Properties predicted by machine learning

amorphous In57Hf24Al19 oxide; ML-r²SCAN (remark: a learned potential made the glass); static dielectric constant 16
LaSmAl2O6 (lanthanum samarium aluminum oxide) [Pmn2_1]; ML-HSE; energy of formation -3.5 eV per atom
amorphous (HfO2)0.516(ZrO2)0.295(SiO2)0.137(Ta2O5)0.053; ML-r²SCAN (remark: a learned potential made the glass); static dielectric constant 18
RuTaO4 (ruthenium tantalum oxide) [P2_12_12]; ML-HSE; estimated band gap 1.6 eV
interface between MgAg and AlGaAs2(001); ML-r²SCAN; interface energy 0.5 J/m²
BaSrPuO6 (barium strontium plutonium oxide) [P312]; ML-r²SCAN; energy of formation -2.7 eV per atom
Ba3Ti2VO9 (barium titanium vanadium oxide) [Cmce]; ML-r²SCAN+U; energy of formation -3.3 eV per atom
MgB2C2 [Pmmn], (010) slab; ML-r²SCAN; surface energy 1.3 J/m²
tetragonal NiF2(100)/rhombohedral Sb2Te3(0001); ML-r²SCAN+rVV10 with HSE06 band edges; valence offset (film less substrate) -4.1 eV
Ca2CoO4 (calcium cobalt oxide) [Fddd]; ML-r²SCAN; bulk modulus 95 GPa
W14O41(O2) [P-1], (021) surface; ML-r²SCAN+rVV10; surface energy 0.8 J/m²
Sr2CaBPt2Au [Cmcm]; ML-GGA-PBEsol; resistivity at 300 K 29 μΩ cm